1. GaSb/AlPSb (Sb content 43.75%), coherently strained to (110)-oriented Ge: ML-HSE06 with spin–orbit coupling (remark: this method failed a lab check) ΔE_v (GaSb relative to AlP0.5625Sb0.4375) 1.20 eV
2. (001) VTaSe surface (P4/nmm): ML-RPBE adsorption energy of OH calculated with the RPBE functional 1.28 eV
3. C15H20O4Ba (P-1): ML-r2SCAN+rVV10 electron band mass 6.9 m_e
4. CrBON (Pmc21), T/K = 300: ML-r²SCAN isotope-pure lattice thermal conductivity (LTC) 26.6 W/m-K
5. Be4Ti3SnSi4O20 (P-1): ML-HSE06 predicted bandgap 4.55 eV
6. La5Mg5Pd4W4Au2 (I4/mmm): ML-r²SCAN free-carrier plasma frequency 2.83 eV
7. a-Al–Hf–Ta–O (17.5 at.% Al, 9.4 at.% Hf, 8 at.% Ta and 65.1 at.% O): ML-r²SCAN (remark: a learned potential made the glass) static relative permittivity 13.6
8. La4V9As3O24 (Pcca): ML-HSE06+D3 predicted bandgap 2.14 eV
9. Mg4Zn11BeTe16 (I-42m), (312) surface: ML-r²SCAN specific surface energy 0.37 J m-2
10. GaAs/In0.1875Al0.0625Ga0.75As0.625P0.375, coherently strained to (110)-oriented GaAs: ML-HSE06 with spin–orbit coupling (remark: this method failed a lab check) ΔE_v (GaAs relative to In0.1875Al0.0625Ga0.75As0.625P0.375) 0.16 eV
11. (10-12) GaRhP surface (P63mc): ML-r²SCAN specific surface energy 0.94 J m-2
12. C24H26Zn2P4O10 (P-1): ML-r2SCAN+rVV10 bulk modulus B_0 15.7 GPa